ML-r²SCAN+rVV10 predicts that the (0001) surface of Ti3OsAl2C2 (P3m1) has a surface energy of 2.50 J/m^2.
ML-r²SCAN+rVV10 predicts that the Al3GaP4(110) surface (No. 215) has a surface energy of 1.15 J/m^2.
ML-r2SCAN gives the Pt2Co4Al3MnHf3(010) surface (No. 24) a surface energy of 2.24 J/m^2.
ML-r2SCAN predicts that the TaBa2F9(11-20) surface (No. 189) has a surface energy of 0.37 J/m^2.
ML-r2SCAN predicts that the Zr2SiAlPo2(001) surface (No. 115) has a surface energy of 0.06 J/m^2.
ML-r2SCAN gives the Sc5CSe4(101) surface (No. 87) a surface energy of 0.76 J/m^2.
ML-PBEsol gives the Lu8Ge(001) surface (No. 12) a surface energy of 1.16 J/m^2.
ML-r2SCAN gives the PdCu2Sc(111) surface (No. 225) a surface energy of 1.55 J/m^2.
ML-r2SCAN gives the Rb4GeO4(001) surface (No. 2) a surface energy of 0.29 J/m^2.
ML-r²SCAN+rVV10 predicts that the cubic perovskite rubidium calcium trichloride(100) surface has a surface energy of 0.33 J/m^2.
ML-r²SCAN+rVV10 predicts that the inverse perovskite Ba3SiO(001) surface has a surface energy of 0.61 J/m^2.
ML-r²SCAN+rVV10 gives the Ca8As2S5(110) surface (No. 12) a surface energy of 0.79 J/m^2.